Ibam SiS2(100) on Cmc21 Si2N2O(110) / ML-r2SCAN+rVV10 (remark: this method failed a lab check) / interfacial work of separation 0.4 J m⁻²